Surrogate-model predictions

formula, theory, remark, result
P63/mmc Mo2GaC(0001) on Cmcm LaRh(010), ML-estimated r2SCAN+rVV10, -, work of separation (WoS) 2.94 J/m^2
K(110) on a Mo-terminated MoB2(0001) substrate, ML-estimated r2SCAN+rVV10, "this method has passed no lab check, and failed one on pairs that react", interfacial cleavage energy 1.09 J/m^2
trigonal Co2AlSi2(11-20) grown on cubic Rb2S(110), ML-estimated r2SCAN+rVV10, this method failed a lab check: work of separation, work of separation (WoS) 0.75 J/m^2
P63/mmc NbSe2(0001) on R-3 CaSnO3(0001), ML-estimated r2SCAN+rVV10, this method failed a lab check: work of separation, work of separation (WoS) 0.49 J/m^2
cubic ZrB12(100) grown on rhombohedral CaCN2(01-12), ML-estimated r2SCAN+rVV10, this method failed a lab check: work of separation, work of separation (WoS) 1.17 J/m^2
delafossite PtCoO2(01-12) grown on orthorhombic IrGe(001), ML-estimated r2SCAN+rVV10, -, work of separation (WoS) 1.86 J/m^2
cubic RbGeI3(100) grown on orthorhombic PtGeSe(010), ML-estimated r2SCAN+rVV10, -, work of separation (WoS) 0.5 J/m^2
P-6m2 TaN(10-10) on Fdd2 Y3Ge5(001), ML-estimated r2SCAN+rVV10, -, work of separation (WoS) 1.35 J/m^2